Properties predicted by machine learning for real and hypothetical materials (not simulated directly):

With ML-r²SCAN, we obtain for MnNbNiSe4 (manganese niobium nickel selenide) (Cm) a ħω_p of 1.33 eV.
With ML-r²SCAN+rVV10, we obtain for CuSi3Bi3Sb3Pt3 (Amm2) a rigidity modulus of 38.4 GPa.